Estimates, from a fitted model

# ML-estimated highest optical phonon frequency [cm⁻¹]; ML-estimated shear modulus G [GPa]; ML-estimated volume modulus [GPa]
C2 O2 Zn1 | 1935 25 61
Al7 In1 Mg1 O16 Sr3 | 916 53 100
InP0.5Sb0.5 | 313 27 58
CeO0.73F0.27BiS2 | 442 32 74
H2 Nd3 O13 V3 | 1735 41 90
As6 C6 Cs2 Mn1 Na1 | 1388 9 18
Mg1 O6 Si2 Sr1 | 1084 67 100
Nb6 O24 Sr7 Ti1 | 882 64 130
(NH4)2ZnCl4 | 2552 10 18
F1 Sb1 Zr1 | 345 36 79
nickel bromide NiBr | 262 13 27
Fe1 O1 P1 Sr1 | 552 46 80
Gd-Zn-Bi compound GdZnBi | 173 35 59
rhodium boride RhB3 | 950 140 250
B2 Bi6 Br3 C3 | 1271 14 30
PF3 | 908 3.7 5.1
copper chromium lead oxide CuCr2Pb2O8 | 941 21 49
potassium sodium vanadium oxide K8Na5V3O14 | 834 18 40
CdAg(AsS3)2 | 411 15 29
Au1 Ge1 P1 | 418 38 80
ordered Cs2K0.5Li0.5FeF6 | 538 16 35
Bi3BWO9 | 1218 36 72
lanthanum silver carbide LaAgC2 | 1498 39 80
Na2 O8 Pt1 W2 | 904 30 65